Predictions of a model fitted to DFT for materials that may not exist (not simulated directly)

crystal	symmetry	system	theory	ionization potential [eV]
NbON	P21/c	(100) surface, from the bulk band edges	ML-r2SCAN	7.3
CsKGeF6	P312, trigonal	(0001) face, from the bulk band edges	ML-HSE06	8.6
MgSnO3	Cmcm, orthorhombic	(151) face, from the bulk band edges	ML-r2SCAN	7.1
SrVAs2	P21/c, monoclinic	(110) face, from the bulk band edges	ML-r2SCAN	3.7